crystal  space group  case  functional  ΔH<sub>sol</sub> (elemental solute reference) [eV]
fcc Cu  -  dilute Zn impurity  ML-r²SCAN  -0.26
Sn  I4<sub>1</sub>/amd  dilute Au impurity  ML-r²SCAN  0.14